ML estimates for possibly hypothetical materials (not first-principles results):

At the ML-HSE level, AuCl₂Se₆ in P-1 shows an estimated electronic band gap of 0.91 eV.
According to ML-r²SCAN+rVV10, an Al₃N₄Y(111) slab in Cm has an ionization energy of 4.25 eV.
According to ML-HSE, a MgO₇Te₂Zn(120) slab in Ama2 (from the bulk band edges) has an ionization energy of 7.82 eV.
At the ML-r²SCAN level, an amorphous SiO₂–HfO₂ dielectric stack incorporating a layer of Mg–Po–O with cation fractions of 75% Mg and 25% Po (remark: a learned potential made the glass; this method failed a lab check; the HfO2 is largely crystalline) shows a change in threshold voltage of -0.640 V.